Surrogate-model predictions

When LaZn(110) grown on BeF2(10-11) is calculated with ML-r²SCAN+rVV10 (remark: this method failed a lab check: work of separation), the ideal work of separation is 1.01 J/m^2.

When NbIr(101) grown on ScAl3N4(010) [wurtzite (11-20)] is calculated with ML-r²SCAN+rVV10 (remark: this method failed a lab check: work of separation), the ideal work of separation is 2.68 J/m^2.

When TiO(20-1) grown on AgLaOS(102) is calculated with ML-r²SCAN+rVV10 (remark: this method failed a lab check: work of separation), the ideal work of separation is 1.67 J/m^2.

We ran ML-r²SCAN+rVV10 on Mg(10-11) grown on Ni3Sn4(100) and found that its ideal work of separation is 2.15 J/m^2.

When ErAs(100) grown on rhombohedral CuAlO2(01-12) is calculated with ML-r²SCAN+rVV10 (remark: this method failed a lab check: work of separation), the ideal work of separation is 0.89 J/m^2.

We ran ML-r²SCAN+rVV10 on a film of Al(001) on W2C(101) (remark: this method has passed no lab check, and failed one on pairs that react) and found that its ideal work of separation is 3.69 J/m^2.

We ran ML-r²SCAN+rVV10 on Fm-3m CaTe(100) on Cmce Ba2PdF6(100) and found that its ideal work of separation is 1.2 J/m^2.

We ran ML-r²SCAN+rVV10 on HoMg(110) grown on ScPtSb(110) (remark: this method failed a lab check: work of separation) and found that its ideal work of separation is 2.35 J/m^2.

When Ti2AlC(0001) grown on PbS(100) is calculated with ML-r²SCAN+rVV10 (remark: this method failed a lab check: work of separation), the ideal work of separation is 3.44 J/m^2.

We ran ML-r²SCAN+rVV10 on a film of In(101) on CaSnO3(001) (remark: this method failed a lab check: a work of adhesion's change between two substrates) and found that its ideal work of separation is 0.99 J/m^2.

When Ca(111) on Si-ended W5Si3(110) (W5Si3 structure) is calculated with ML-r²SCAN+rVV10 (remark: this method has passed no lab check, and failed one on pairs that react), the ideal work of separation is 2.23 J/m^2.

When SrF2(111) grown on BaTe(100) is calculated with ML-r²SCAN+rVV10, the ideal work of separation is 0.38 J/m^2.